SiBi10AsOs2O22 (P1) / ML-r²SCAN+U / G: 33.2 GPa